Machine-learning estimates, not calculations

At the surrogate r2SCAN+rVV10 level, I4/mcm Hf2Ge(101) on C2/m As2Te3(100) (remark: this method failed a lab check: work of separation) shows a work of separation of 2 J m-2.

According to surrogate r2SCAN+rVV10, a cubic YSe(100)/hexagonal Zr(10-11) stack has a work of separation of 1.8 J m-2.

At the surrogate r2SCAN+rVV10 level, a cubic K(110)/tetragonal CuAl2(110) stack shows a work of separation of 1.1 J m-2.

At the surrogate r2SCAN+rVV10 level, a tetragonal Nb4N5(100)/hexagonal BeO(11-20) stack (remark: this method failed a lab check: work of separation) shows a work of separation of 1.2 J m-2.